Learned estimates of DFT results for possibly hypothetical materials (not simulated directly):

strontium niobium nitride (Sr2NbN3) in C2/c, lithium-for-strontium substitution; ML-HSE (remark: further charges may be stable); transition level ε(0/−1) measured from the VBM 0.4 eV
BaFeSi4O10 (001) surface in P4/nmm; an ML model of the study of adsorption in HSE06+D4 (starting from r2SCAN's structures); HSE06-D4 adsorption energy of H2O -0.9 eV
Ba7Hf4O15 in I4/mmm, (110) surface; ML-r2SCAN+U+rVV10; ionization potential 5.0 eV
Ti2CCl2 contact to single-layer WSSe (S side down); ML-r2SCAN+rVV10 with HSE06 band edges (remark: this method failed a lab check); electron barrier height 0.7 eV
Ca8Ti2MoP2N8 in P2, missing phosphorus atom; ML-r2SCAN with HSE06 band edges (remark: further charges may be stable); transition level ε(+1/0) measured from the VBM 1.6 eV
CsCdBr3 in P63/mmc, Li on Cd's site; ML-DD-RSH-CAM (remark: further charges may be stable); transition level ε(0/−1) measured from the VBM 1.5 eV
calcium tin oxide (Ca2SnO4) in I4/mmm, iron-for-tin substitution, at the defect's most favorable μ limit; ML-r2SCAN with HSE06 band edges (remark: further charges may be stable); formation energy (E_F = E_g/2) 0.1 eV
scandium rhodium boride (ScRhB) in P2/m; ML-r²SCAN; K_0 179 GPa
Lu4N2Se3 in P1; ML-r²SCAN; modulus of rigidity (G) 45 GPa
yttrium zirconium silicide (Y2ZrSi2) in Pnma; ML-r2SCAN, quasi-harmonic to first order; α_V/3 at 300 K (r2SCAN) 9 10⁻⁶/K
ScHf3O4 in Pmmn; ML-r²SCAN; plasma energy ħω_p (r2SCAN) 2.8 eV
lanthanum platinum silver germanide (La2Pt3AgGe4) in P-4m2; ML-r²SCAN; formation enthalpy -0.9 eV per atom
francium cadmium oxide (Fr2CdO2) in P-1; ML-HSE; predicted bandgap energy 2.2 eV
zirconium tungsten oxide (ZrWO4) in I41/amd, zirconium-on-tungsten antisite defect; ML-HSE (remark: further charges may be stable); transition level ε(+1/0) measured from the VBM 0.4 eV
barium bromide (BaBr2) in Fm-3m, (331) facet, from the bulk band edges; ML-r2SCAN+rVV10; ionization potential 6.7 eV
In2SiSe3 in P-1, neutral Se vacancy, Se-rich; ML-r2SCAN+rVV10; E_form 2.1 eV
ScTaIr2BiSb in I-4, hydrogen interstitial defect; ML-r2SCAN with HSE06 band edges (remark: further charges may be stable); transition level ε(+1/0) measured from the VBM 1.0 eV
erbium cobalt germanide (ErCo6Ge6) in P6/mmm; ML-r²SCAN; modulus of rigidity (G) 106 GPa
a-HfO2 with a Ru3Sb metal gate; ML-r²SCAN (remark: a learned potential made the glass); work of separation W_sep without relaxation 0.5 J/m²
SrCrAmO4 in I4mm; ML-r2SCAN+U; modulus of rigidity (G) 84 GPa
a-SiO2/(Ge,Mo)O_x/a-HfO2 (Ge:Mo = 75:25 in the interlayer); ML-r²SCAN (remark: a learned potential made the glass; this method failed a lab check; the HfO2 is largely crystalline); gate threshold voltage shift -0.15 V
GaAsSb (Sb content 43.75%)/In0.0625Al0.3125Ga0.625As interface grown on InAs(001); ML-HSE06 with spin–orbit coupling (remark: this method failed a lab check); conduction band offset of In0.0625Al0.3125Ga0.625As with respect to GaAs0.5625Sb0.4375 0.1 eV
PtSiSb in Pbca, oxygen-for-antimony substitution, at the defect's most favorable μ limit; ML-r2SCAN with HSE06 band edges (remark: further charges may be stable); formation energy (E_F = E_g/2) 4.2 eV
amorphous Ge41Te59; an ML model of a learned potential; mass density (ρ) 5.4 g/cm3